Estimated by a model fitted to DFT

At the ML-estimated r2SCAN+rVV10 level, the SrNb$_4$O$_6$ (001)/BaO$_2$ (001) interface (remark: this method failed a lab check: work of separation) shows a W$_{sep}$ of 1.09 J/m^2.
At the ML-estimated r2SCAN+rVV10 level, the RbLuSe$_2$ (11$\bar{2}$0)/SrSi$_6$N$_8$ (010) interface shows a W$_{sep}$ of 0.8 J/m^2.
At the ML-estimated r2SCAN+rVV10 level, the K (110)/NiSb$_2$ (010) interface shows a W$_{sep}$ of 1.21 J/m^2.
According to ML-estimated r2SCAN+rVV10, Pm-3m Ti3InN(100) on R-3m CsICl2(11-20) (remark: this method failed a lab check: work of separation) has a W$_{sep}$ of 1.42 J/m^2.
At the ML-estimated r2SCAN+rVV10 level, Mg (0001) deposited on TiO$_2$ (101) (anatase type) (remark: this method failed a lab check: a work of adhesion's change between two substrates) shows a W$_{sep}$ of 1.15 J/m^2.
According to ML-estimated r2SCAN+rVV10, the NaBr (110)/AlGaAs$_2$ (112) [zincblende (110)] interface has a W$_{sep}$ of 0.66 J/m^2.
At the ML-estimated r2SCAN+rVV10 level, Pnma BaCu2Se2(101) on R-3m Sr2NI(0001) shows a W$_{sep}$ of 0.98 J/m^2.
At the ML-estimated r2SCAN+rVV10 level, the Ag$_3$Sn (001)/NaInSe$_2$ (10$\bar{1}$4) interface (remark: this method failed a lab check: work of separation) shows a W$_{sep}$ of 0.52 J/m^2.
At the ML-estimated r2SCAN+rVV10 level, the Pd (111)/ZrGeO$_4$ (103) interface (remark: this method failed a lab check: work of separation) shows a W$_{sep}$ of 1.44 J/m^2.
At the ML-estimated r2SCAN+rVV10 level, the HfGe$_2$ (021)/In$_6$S$_7$ (100) interface (remark: this method failed a lab check: work of separation) shows a W$_{sep}$ of 1.42 J/m^2.
At the ML-estimated r2SCAN+rVV10 level, the Ir (110)/LaPb$_3$ (110) interface shows a W$_{sep}$ of 3.35 J/m^2.
According to ML-estimated r2SCAN+rVV10, the PdCoO$_2$ (0001)/CuInTe$_2$ (110) interface (remark: this method failed a lab check: work of separation) has a W$_{sep}$ of 2.51 J/m^2.
At the ML-estimated r2SCAN+rVV10 level, P6/mmm SrAg5(0001) on Pm-3m Ti3AlC(111) shows a W$_{sep}$ of 2.71 J/m^2.
According to ML-estimated r2SCAN+rVV10, Ca (111) deposited on TiAl-terminated antiperovskite-structured Ti$_3$AlC (001) (remark: this method has passed no lab check, and failed one on pairs that react) has a W$_{sep}$ of 1.54 J/m^2.
According to ML-estimated r2SCAN+rVV10, the NiMnSb (100)/PtCoO$_2$ (0001) interface has a W$_{sep}$ of 5.02 J/m^2.
At the ML-estimated r2SCAN+rVV10 level, the MnGa (001)/Li$_2$CeP$_2$ (0001) interface (remark: this method failed a lab check: work of separation) shows a W$_{sep}$ of 1.67 J/m^2.
According to ML-estimated r2SCAN+rVV10, the WS$_2$ (0001)/KO (111) interface has a W$_{sep}$ of 0.3 J/m^2.
At the ML-estimated r2SCAN+rVV10 level, the Co$_2$MnSn (100)/LaMg$_3$ (110) interface shows a W$_{sep}$ of 3.25 J/m^2.
According to ML-estimated r2SCAN+rVV10, P63/mmc Ti(0001) on Cmcm NbB(001) has a W$_{sep}$ of 4.96 J/m^2.
According to ML-estimated r2SCAN+rVV10, the CaAl$_4$O$_7$ (100)/BiOI (001) interface has a W$_{sep}$ of 0.27 J/m^2.
According to ML-estimated r2SCAN+rVV10, the PdGe (111)/Nb$_2$GaC (0001) interface has a W$_{sep}$ of 4.12 J/m^2.
At the ML-estimated r2SCAN+rVV10 level, the Cs$_2$S$_3$ (110)/RbDyS$_2$ (0001) interface shows a W$_{sep}$ of 0.47 J/m^2.
According to ML-estimated r2SCAN+rVV10, the Bi$_2$O$_2$Te (103)/cubic CuI (110) interface has a W$_{sep}$ of 0.49 J/m^2.
At the ML-estimated r2SCAN+rVV10 level, the hexagonal Co (0001)/ZrIr$_3$ (111) interface shows a W$_{sep}$ of 4.47 J/m^2.